Neural-network predictions for known or invented materials (not calculations).

Q: What does ML-r2SCAN give for orthorhombic Ca2CuSi3 in Pmm2?
A: The volume is 20.2 Å³ per atom.

Task: estimate the ML-r2SCAN result for tetragonal Y9Nb5Si12Mo4Ru6 in I4/mmm.
Answer: density 6.63 g/cm³

Task: estimate the ML-optB86b-vdW result for orthorhombic Rb2CdBeAs2 in Ibam.
Answer: density 4.72 g/cm³

Q: What does ML-r2SCAN+SOC give for orthorhombic CsK4RbMg2Cl10 in Ama2?
A: The conduction spin splitting coefficient α is 0.0679 eV Å.

Q: What does ML-r2SCAN give for tetragonal LaNbMo in I4mm?
A: The states at Fermi level is 0.95 per eV per atom.

Task: estimate the ML-r2SCAN result for monoclinic YTiBO5 in C2/c.
Answer: volume 10.5 Å³ per atom

Task: estimate the ML-r2SCAN result for BaCa2Sr in R-3m.
Answer: interband ε2 (1.25 eV) 17.6

Task: estimate the ML-HSE06 result for triclinic Ca2Cu(HSeO3)2(SeO3)2 in P-1.
Answer: birefringence 0.117

Q: What does ML-r2SCAN give for tetragonal Fe3N2 in P-4m2?
A: The highest plasma frequency is 2.09 eV.

Task: estimate the ML-r2SCAN result for monoclinic V3O in C2.
Answer: interband ε2 (2 eV) 29.2

Q: What does ML-r2SCAN+rVV10 with HSE06 band edges give for an α-Al (100)/tetragonal SrO2 (001) stack (remark: this method failed a lab check)?
A: The hole barrier is 2.11 eV.

Q: What does ML-r2SCAN+U shifted to the HSE06 gap give for orthorhombic ZnPt3O7 in Pmn21?
A: The efficiency of an ideal solar cell 0.5 μm thick by direct absorption is 7.5 %.